* LaY$_{2}$MgC [#123]: ML-DFT (r2SCAN) compression modulus 60 GPa
* NaCdBiBr6 [P-31c]: ML-r2SCAN+rVV10 formation energy per atom -1.10 eV atom⁻¹
* Y3Zn on amorphous ZrO2: ML-DFT (r2SCAN) (remark: a learned potential made the glass) unrelaxed interfacial separation energy per unit area 4.48 J/m^2
* RaCaFe(PO$_{4}$)$_{2}$ [#2]: ML-r2SCAN+U and HSE06 optical permittivity ε$_{opt}$ 2.87
* MnNO2 [P21/c]: ML-r2SCAN+rVV10 conduction-band effective mass 3.6 m_e
* MnIn$_{8}$Pt$_{15}$ [#12]: ML-DFT (r2SCAN) estimated energy gap 0.00 eV
* YTaO4 [Cmc21]: ML-DFT (r2SCAN) effective mass of a hole (m*$_{h}$) 2.99 m_e
* VZn3 on InAlAs2(110): ML-DFT (r2SCAN) interfacial energy γ 0.91 J/m^2
* Sr$_{5}$Sb$_{4}$P$_{4}$ [#12], strontium antisite on the phosphorus site, at the defect's most favorable μ limit: ML-r2SCAN+rVV10 with HSE06 band edges (remark: further charges may be stable) E$_{form}$ (E$_{F}$ at midgap) 2.68 eV
* Zn$_{4}$MnSe$_{4}$S [#44]: ML-DFT (r2SCAN) optical permittivity ε$_{opt}$ 6.17
* CsRh$_{3}$IF$_{17}$ [#1]: ML-DFT (r2SCAN) (remark: without LO-TO splitting) highest phonon wavenumber at q = 0 (without LO–TO splitting) 686 cm⁻¹
* R-3c LaAlO3(01-12) on Fm-3m LiCl(100): ML-r2SCAN+rVV10 with HSE06 band edges valence-band edge of LaAlO$_{3}$ above that of LiCl 1.24 eV